Estimates from a network trained on simulations for possibly hypothetical materials (not first-principles results):

| crystal | symmetry | system | method | remark | result |
|---|---|---|---|---|---|
| hexagonal ScMg6Ag | P-6m2 | - | ML-r2SCAN | - | volume 21.5 Å³ per atom |
| triclinic Ba2AlB3Se8 | P-1 | - | ML-r2SCAN+rVV10 shifted to the HSE06 gap | - | Abbe number 12.5 |
| monoclinic AlNb3O9 | C2/c | Nb vacancy (VNb) | ML-r2SCAN with HSE06 band edges | further charges may be stable | transition level below conduction band (+1/0) 3.12 eV |
| cubic Ca2MgGa8Cu | F-43m | - | ML-r2SCAN | - | Young's modulus 61 GPa |
| tetragonal LiPd3Zn4 | I4/mmm | - | ML-r2SCAN | - | Young's modulus 119 GPa |
| tetragonal Ba3In6GeIrAu2 | P4/nmm | - | ML-r2SCAN | - | permittivity at 633 nm (ε1) -5.4 |
| orthorhombic NaPH4 | Cmcm | - | ML-r2SCAN + SOC | - | valence spin splitting coefficient α 0.0000 eV Å |
| monoclinic Ag2Au9 | C2/m | - | ML-r2SCAN | - | density 17.3 g/cm³ |